Estimates, from a fitted model

For each compound: ML-estimated highest phonon frequency [meV]; ML-estimated formation enthalpy [eV/atom]; ML-estimated compression modulus [GPa]; ML-estimated thermal conductivity κ [W/(m K)]
Mn0.3Fe2.7O4, 81 -1.72 183 6.7
Li3TbVCl3O13, 140 -1.38 35.3 1.51
Ba2B5P3F28, 140 -3.06 12.8 1.49
MgSi2Hf, 48 -0.47 107 25.6
In0.65Ga1.35O3, 91 -2.14 181 10.5
EuAuAg2, 17 -0.39 63 28.9
Ca3MoO6, 97 -2.94 123 2.91
Ba3.6Ce0.4Bi3, 16 -1.10 30.2 0.63
CuSi, 47 -0.04 119 46.2
Sr0.6Mg0.4Te, 27 -1.59 38.1 1.55
PtGeS, 47 -0.69 171 9.8
Fe2W3O8, 97 -1.85 154 5.3
Nb2Bi2Ru2O11, 100 -1.88 128 2.25
CsFeSiO4 (Ima2), 130 -2.45 46.3 2.91
ZnP, 47 -0.30 80 3.11
Sc15B14C19, 180 -0.67 141 36.8
ScFe3Bi4O12, 84 -1.76 101 2.09
Al2Ge2Sr2O9, 110 -2.94 110 3.10
Gd4Re7Si6, 49 -0.57 157 9.1
TiCdSb, 31 -0.36 72 5.8
ZnC5O2H5S2, 420 -0.35 12.7 1.88
Ce2P2O (P-3m1), 54 -2.24 83 2.12
Y2ZnS4, 45 -1.99 72 3.11
KSeF5, 76 -2.17 13.8 0.86